Surrogate-model predictions

Si, sulfur–boron complex (S_Si–B_Si) | ML-hybrid DFT (HSE06) | complex binding energy for B_Si (q = -1) + S_Si (q = +2) → (B_Si–S_Si) (q = +1) (energy cost of separating the pair): 0.8 eV